Surrogate-model predictions

[ML-predicted r²SCAN+rVV10] TmAu(100) (Pm-3m) deposited on K3OI(100) (Pm-3m) (remark: this method failed a lab check: work of separation): work of separation per unit area = 1.3 J/m^2
[ML-predicted r²SCAN+rVV10] NiS(11-20) (R3m) deposited on LaRh2(111) (Fd-3m): work of separation per unit area = 2.51 J/m^2
[ML-predicted r²SCAN+rVV10] Ta2C(0001) (P-3m1) deposited on DyCl3(001) (Cmcm) (remark: this method failed a lab check: work of separation): work of separation per unit area = 1.12 J/m^2
[ML-predicted r²SCAN+rVV10] P-6m2 TaN(10-11) on P63/mcm Hf5Ge3(10-11): work of separation per unit area = 3.9 J/m^2
[ML-predicted r²SCAN+rVV10] P21/m PbTi3O7(100) on Cmc21 K2Se3(100): work of separation per unit area = 0.57 J/m^2
[ML-predicted r²SCAN+rVV10] HgIn(01-12) (R-3m) deposited on SnSe2(0001) (P-3m1) (remark: this method failed a lab check: work of separation): work of separation per unit area = 0.74 J/m^2
[ML-predicted r²SCAN+rVV10] corundum-structured Ga2O3(0001) covered by Al(001) (remark: this method failed a lab check: a work of adhesion's change between two substrates): interface separation energy = 1.62 J/m^2
[ML-predicted r²SCAN+rVV10] TmIn3(100) (Pm-3m) deposited on BeO(11-20) (P6_3mc) (remark: this method failed a lab check: work of separation): work of separation per unit area = 0.95 J/m^2
[ML-predicted r²SCAN+rVV10] Y2C3(110) (I-43d) deposited on MgGeAs2(110) (I-42d) (remark: this method failed a lab check: work of separation): work of separation per unit area = 2.04 J/m^2
[ML-predicted r²SCAN+rVV10] InTe(111) (Fm-3m) deposited on Ni3N(0001) (P6_322): work of separation per unit area = 2.15 J/m^2
[ML-predicted r²SCAN+rVV10] NbPd3(112) (I4/mmm) deposited on Re(10-11) (P6_3/mmc): work of separation per unit area = 5.12 J/m^2
[ML-predicted r²SCAN+rVV10] IrO2(101) (P4_2/mnm) deposited on HfN(100) (Fm-3m): work of separation per unit area = 4.48 J/m^2
[ML-predicted r²SCAN+rVV10] ZnTe(100) (F-43m) deposited on KAuO2(010) (Pmmm): work of separation per unit area = 0.56 J/m^2
[ML-predicted r²SCAN+rVV10] Co2Si(100) (Pnma) deposited on PdTe(0001) (P6_3/mmc): work of separation per unit area = 3.15 J/m^2
[ML-predicted r²SCAN+rVV10] MgF2(101) covered by Cu(111) (remark: this method failed a lab check: a work of adhesion's change between two substrates): interface separation energy = 0.48 J/m^2
[ML-predicted r²SCAN+rVV10] Na(100) (Im-3m) deposited on ZnSe(110) (F-43m) (remark: this method failed a lab check: work of separation): work of separation per unit area = 0.55 J/m^2
[ML-predicted r²SCAN+rVV10] ZrGe2(010) (Cmcm) deposited on NbGa3(101) (I4/mmm): work of separation per unit area = 2.78 J/m^2
[ML-predicted r²SCAN+rVV10] Pm-3m HoRh(110) on Fd-3m YPt2(111): work of separation per unit area = 3.23 J/m^2
[ML-predicted r²SCAN+rVV10] NiAl(110) (Pm-3m) deposited on CaHBr(001) (P4/nmm) (remark: this method failed a lab check: work of separation): work of separation per unit area = 0.23 J/m^2
[ML-predicted r²SCAN+rVV10] VIr3(100) (Pm-3m) deposited on AlNbO4(20-1) (C2/m) (remark: this method failed a lab check: work of separation): work of separation per unit area = 1.33 J/m^2
[ML-predicted r²SCAN+rVV10] P63/mmc NiAs(10-10) on Pm-3m Sc3InN(110): work of separation per unit area = 2.66 J/m^2
[ML-predicted r²SCAN+rVV10] BaMg2P2(10-11) (P-3m1) deposited on KCl(100) (Fm-3m): work of separation per unit area = 0.48 J/m^2
[ML-predicted r²SCAN+rVV10] Tc(10-11) (P6_3/mmc) deposited on Nb4N5(100) (I4/m): work of separation per unit area = 3.29 J/m^2
[ML-predicted r²SCAN+rVV10] MgO(110) covered by Pb(001) (remark: this method failed a lab check: a work of adhesion's change between two substrates): interface separation energy = 0.79 J/m^2